ML-r2SCAN+rVV10 predicts that the (113) surface plane of La₄CoSiIr₂ (Amm2, no. 38) has a surface formation energy of 1.09 J/m2.
ML-r2SCAN predicts that the (111) surface plane of PbCo₇F₁₆ (P2/m, no. 10) has a valence band maximum below the vacuum level of 5.58 eV.
ML-DD-RSH-CAM gives a Tl antisite on the Ge site in SrTl₂Ge₂O₈ (P2₁/c, no. 14) (remark: further charges may be stable) a (+/0) CTL above the VBM of 2.06 eV.
ML-r2SCAN gives amorphous SiO₂/HfO₂ with a mixed-oxide dipole layer (50% Nd, 50% P) (remark: a learned potential made the glass; this method failed a lab check; the HfO2 is largely crystalline) a threshold voltage shift ΔV_th of -0.439 V.
ML-r2SCAN gives amorphous Ti₂₄.₄Ge₁₂.₆O₄₀.₉N₂₂ (remark: a learned potential made the glass) a static relative permittivity ε_r of 23.0.
ML-r2SCAN gives BaCu₂Se₂ (I4/mmm, no. 139) an effective mass of holes of 0.80 m_0.
ML-r2SCAN predicts that the (10-13) surface plane of CeNb₂C₃ (P-3m1, no. 164) has an electron work function of 2.73 eV.
ML-LDA gives Be₂ZnP₂ (P-4m2, no. 115) a formation energy from the elements of -0.28 eV/atom.
ML-r2SCAN predicts that Zr₂Ag on Cd₂SeTe (001) has an energy per unit interface area of -0.58 J/m2.
ML-HSE06 predicts that AcGaCuSe (R-3m, no. 166) has an estimated band-gap energy of 0.00 eV.
ML-r2SCAN predicts that amorphous Zr42Ir23Cu19Ta16 (remark: a learned potential made the glass) has a density of 11.34 g cm⁻³.
ML-r2SCAN gives a neutral Ba vacancy in BaPd₃ (Pm-3m, no. 221) (Ba-rich) an energy of formation of 3.14 eV.